Read every value below as a machine-learned estimate of what the stated method would give, not as a calculation or measurement. Some random noise has been added.

Next is substitutional Ga on the Si site at the junction of ErSb and Si(110) (remark: an idealized interface), where ML-predicted r2SCAN puts the dopant segregation energy (best interface site relative to the semiconductor interior, negative if the interface is preferred) at -0.5 eV.
The ML-predicted r2SCAN result for the bulk-to-interface segregation energy of an extra B atom between lattice sites placed at the ZrCr2-on-Si(001) interface (remark: an idealized interface) is -3.7 eV.
The segregation energy (negative when the best interface site is more stable than a site inside the semiconductor) that ML-predicted r2SCAN assigns to N on a host lattice site in the interfacial region of Mo3Si/Si(110) (remark: an idealized interface) is -3.1 eV.
As for Mo at an interstitial site at the boundary between Si(001) and a film of Er5Si3 (remark: an idealized interface), the segregation energy (minimum dopant energy over interface sites minus its energy within the semiconductor) with ML-predicted r2SCAN comes out at -2.5 eV.
For the F interstitial at the boundary between SiGe(001) and a film of Hf (hcp) (remark: an idealized interface), we find the ML-predicted r2SCAN best-site segregation energy to be -1.5 eV.
